Crystal, Theory, Remark, E-modulus [GPa]
amorphous S56H32O12 at 2.255 g/cm³, ML-r2SCAN+rVV10, a learned potential made the glass, 34.9